Machine-learning estimates for possibly hypothetical materials

formula  symmetry  system  method  remark  result
Ca3SnF2  Pnma  Te on F's site  ML-DD-RSH-CAM  further charges may be stable  (+1/0) CTL above the VBM 0.32 eV
H32C35O8  I4/m  -  ML-HSE06  -  predicted band gap E_g 4.15 eV
barium yttrium nickel oxide Ba4YNi3O12  Cm  -  ML-r2SCAN+U  -  shear modulus 50 GPa
intermetallic Ag3Ga7  Im-3m  -  ML-r²SCAN  -  Drude plasma frequency 7.30 eV
Sb2GeS4  R-3m  Sb–Ge antisite pair, charge: 0  ML-r2SCAN+rVV10  -  formation energy of a pair of neighbouring anti-site defects -0.02 eV
ZrAl2Ga2  Cmcm  -  ML-r²SCAN  -  Drude plasma frequency 4.73 eV
Np3Nb2Br7Cl3F7  C2/c  Np on the F site (Np_F)  ML-r2SCAN with HSE06 band edges  further charges may be stable  (+1/0) CTL above the VBM 1.27 eV
La3Te2S (0001)  P-3m1  -  ML-RPBE  -  RPBE-calculated carbon adsorption energy ΔE_C* 2.86 eV
amorphous Sb18Se64Te18  -  -  an ML model of a learned potential  -  density (d) 5.03 g/cm3
a-B0.46Zr0.23H0.17Hf0.14 (mass density 2.801 g cm⁻³)  -  -  ML-r²SCAN  a learned potential made the glass  static dielectric constant 17.3
cesium rubidium lead fluoride CsRbPb2F6  R3c  -  ML-HSE06  -  high-frequency dielectric constant ε_∞ 2.56
La4RhSb  I4/mmm  -  ML-r²SCAN  -  shear modulus 19.3 GPa
a-Ta0.73P0.27Ox  -  -  ML-r²SCAN  a learned potential made the glass  static dielectric constant 14.0
hexagonal InN(10-10) with a tetragonal ZnSnAs2(101) overlayer  -  -  ML-r2SCAN+rVV10 with HSE06 band edges  -  barrier height for holes going from ZnSnAs2 to InN 1.18 eV
rubidium nickel trifluoride  P6_3/mmc  -  ML-r2SCAN+U  without LO-TO splitting  ω_max(Γ) 489 cm-1
Hf2NbAl  Cmcm  (010) surface  ML-r²SCAN  -  work function Φ 4.62 eV